Estimated by a model fitted to DFT

Calculations on the face-centered cubic Pt(111)/tetragonal CuMnAs(100) interface with ML-estimated r2SCAN+rVV10 yield a work of separation of 3.83 J/m². Calculations on the tetragonal SrGa4(112)/face-centered cubic Ni(111) interface with ML-estimated r2SCAN+rVV10 yield a work of separation of 2.88 J/m². With ML-estimated r2SCAN+rVV10, we obtain for the cubic Pd3Sn(100)/orthorhombic InGaN2(100) [wurtzite (11-20)] interface (remark: this method failed a lab check: work of separation) a work of separation of 2.23 J/m². With ML-estimated r2SCAN+rVV10, we obtain for the cubic LaS(100)/tetragonal CuAu(110) interface a work of separation of 1.91 J/m². With ML-estimated r2SCAN+rVV10, we obtain for the hexagonal WS2(0001)/tetragonal WO3(001) interface a work of separation of 0.22 J/m². Calculations on the Pt3Sn(111)–ZnF2(110) (rutile structure) interface with ML-estimated r2SCAN+rVV10 (remark: this method failed a lab check: a work of adhesion's change between two substrates) yield a work of separation of 0.77 J/m². Calculations on the cubic ScAl3(110)/tetragonal BaNb7O9(001) interface with ML-estimated r2SCAN+rVV10 yield a work of separation of 1.72 J/m². Calculations on Pt(001) on LaInO3(100) (orthorhombic perovskite structure) with ML-estimated r2SCAN+rVV10 (remark: this method failed a lab check: a work of adhesion's change between two substrates) yield a work of separation of 1.89 J/m².